Estimated by a model fitted to DFT

## orthorhombic Si2N2O, V_O vacancy beside a Ga atom occupying an O site
ML-predicted HSE06 results
remark: shallow levels aren't counted
E_C − ε(+1/0): 4.25 eV

## silicon, interstitial cobalt beside platinum at a silicon site
estimated HSE06 results
remark: shallow levels aren't counted
+1/0 level below the conduction band minimum: 0.66 eV

## θ-Al2O3 [C2/m], K interstitial as a nearest neighbour of Zr substituting for Al
ML-HSE06 results
remark: shallow levels aren't counted
depth of the +1/0 level below the CBM: 1.52 eV

## diamond-cubic Ge [Fd-3m], Au_Ge-Ga_Ge complex
estimated HSE06 results
remark: shallow levels aren't counted
E_C − ε(-1/-2): 0.24 eV

## alpha-quartz SiO2, Ge_Si-Re_Si pair
surrogate HSE06 results
remark: shallow levels aren't counted
charge transition level (+3/+2) below the conduction band minimum: 7.08 eV

## tetragonal SrTiO3 [I4/mcm], first-neighbour pair formed by the Be_Sr substitutional defect and Fe on the Ti sublattice
ML-estimated HSE06 results
remark: shallow levels aren't counted
ε(+3/+2) measured down from the conduction band edge: 2.93 eV

## wurtzite GaN, Ca_Ga-Co_i pair
ML-predicted HSE06 results
remark: shallow levels aren't counted
transition level below conduction band (+1/0): 1.25 eV

## Hf0.5Zr0.5O2 in hafnia's polar orthorhombic form, with Hf and Zr in alternate (001) planes, Se at a site normally held by O and the Cu interstitial side by side
ML-predicted HSE06 results
remark: shallow levels aren't counted
ε(+8/+6) measured down from the conduction band edge: 5.13 eV

## monoclinic ZrO2, tungsten in place of one zirconium atom paired with a lithium atom at an interstitial site
ML-HSE06 results
remark: shallow levels aren't counted
transition level below conduction band (+2/+1): 1.89 eV

## InGaZnO4 [P2/m], one Li atom in place of a host Ga atom as a nearest neighbour of substitutional Sn on the Zn site, an ordered alloy
ML-predicted HSE06 results
remark: shallow levels aren't counted
depth of the +2/+1 level below the CBM: 2.83 eV

## cubic BN, Ti substituting for B as a nearest neighbour of a single P atom replacing B
ML-estimated HSE06 results
remark: shallow levels aren't counted
CBM-referenced depth of ε(0/-1): 0.84 eV

## CaF2 [Fm-3m], Na atom occupying a Ca site beside a N_F substitution
surrogate HSE06 results
remark: shallow levels aren't counted
+2/+1 thermodynamic level below the CBM: 6.87 eV